Machine-learning estimates, not calculations

| Compound | Symmetry | System | Theory | Result |
|---|---|---|---|---|
| hexagonal La2O3 | - | I(i) carrying total charge +1 | surrogate r2SCAN | diffusion barrier 0.94 eV |
| tetragonal SrTiO3 | - | W interstitial in charge state +4 | estimated r2SCAN | diffusion barrier 2.77 eV |
| Al2O3 | C2/m | P migration by the vacancy mechanism, θ-phase, on O's site, paired with a vacancy of O, charge -1 | ML-estimated r2SCAN | migration barrier 4.38 eV |
| ZnTe | F-43m | interstitially diffusing H, q = +1, zinc-blende | ML-predicted r2SCAN | kinetic barrier to long-range diffusion 0.46 eV |
| anatase TiO2 | I4_1/amd | vanadium hopping between interstitial positions, 3+ charge state | surrogate r2SCAN | migration barrier 1.15 eV |
| HfSiO4 | - | C(i) carrying total charge 0, zircon-type | ML-r2SCAN | kinetic barrier to long-range diffusion 1.67 eV |
| InP | F-43m | interstitial platinum diffusion, zinc-blende, charge +2 | ML-estimated r2SCAN | long-range migration barrier 1.08 eV |
| Cu2O | - | Sc(i)(+3), cuprite | ML-r2SCAN | rate-limiting migration barrier 0.61 eV |
| AlAs | F-43m | interstitially diffusing Pd in the +2 charge state, zinc-blende | ML-estimated r2SCAN | migration barrier 0.72 eV |
| zinc-blende CdTe | - | Sc_Cd–V_Cd complex, q = -1 | ML-r2SCAN | diffusion barrier 1.21 eV |
| YOF | R-3m | +2 state of mobile interstitial Mn, rhombohedral | ML-predicted r2SCAN | hopping barrier for long-range diffusion 2.07 eV |
| 4H-silicon carbide | P6<sub>3</sub>mc, hexagonal | vacancy-mediated vanadium diffusion on the Si sublattice, doubly positive | ML-r²SCAN | migration barrier 5.34 eV |
| ZnS | F-43m | migration of interstitial Br, zinc-blende, charge -1 | estimated HSE06 | rate-limiting migration barrier 0.71 eV |
| Sc2O3 | Ia-3 | vacancy-mediated Mn_Sc (V_Sc partner) carrying total charge +1, bixbyite | surrogate r2SCAN | hopping barrier for long-range diffusion 2.95 eV |
| BeO | P63mc | P migration by the interstitial mechanism, wurtzite, charge +1 | estimated r2SCAN | energy barrier for diffusion (excluding formation) 1.55 eV |
| germanium | - | -2 state of C interstitial | ML-predicted r2SCAN | long-range migration barrier 0.62 eV |
| Au | - | mobile interstitial F, fcc | estimated r2SCAN | activation energy for migration 0.3 eV |
| GeO2 | - | interstitially diffusing Be carrying total charge +2, rutile | ML-r2SCAN | migration energy 0.7 eV |
| SiO2 | - | As(O) diffusing via V(O), q = +1, α-quartz | ML-HSE06 | activation energy for migration 4.04 eV |
| bulk 2H-WSe2 | - | interstitially diffusing Nb carrying total charge 0 | ML-predicted r2SCAN | diffusion barrier 1.69 eV |
| In2O3 | Ia-3 | vacancy-mediated Mn diffusion, bixbyite, on In's site, paired with a vacancy of In, charge -1 | ML-estimated HSE06 | kinetic barrier to long-range diffusion 2.66 eV |
| MoS2 | - | Sb interstitial with charge +3, bulk 2H | ML-r2SCAN | rate-limiting migration barrier 1.49 eV |
| zinc-blende ZnSe | - | Co atom at an interstitial site [0] | estimated r2SCAN | activation energy for migration 0.29 eV |
| monoclinic ZrO2 | - | Ta interstitial, q = +3 | estimated r2SCAN | rate-limiting migration barrier 2.44 eV |